Throughout this document, values are a machine-learned model's estimates of what the named functional would produce, not calculations or measurements. Some random noise has been added.

Question: For the Pt(001)/IrO2(100) (rutile structure) interface after the addition of 9.4 S atoms per square nanometre (remark: this method has passed no lab check, and failed one on pairs that react), what is the relaxed film-substrate work of separation in ML-estimated r2SCAN+rVV10? Answer: 0.97 J/m².
Based on ML-estimated r2SCAN+rVV10, the relaxed interfacial work of separation for the interface between TiN(001) and pseudobrookite-type Ta3N5(110) containing 9.8 S atoms per square nanometre (remark: this method failed its lab check) is estimated at 0.9 J/m2.
Property: separation energy per unit area (after relaxation, impurity kept on the side that minimizes the energy); system: the W(110)/Ta-ended tungsten carbide-type TaN(0001) interface after the addition of F at a coverage of 0.43 ML (remark: this method has passed no lab check, and failed one on pairs that react); ML-estimated r2SCAN+rVV10 value: 2.4 J/m².
Going by ML-estimated r2SCAN, the relaxed work of separation (impurity left on the energetically preferred surface) for TiN(001) bonded to B-ended aluminium diboride-type MgB2(0001) with 2.0 P atoms per square nanometre in between (remark: not checked against measurements) should be 1.0 J/m2.
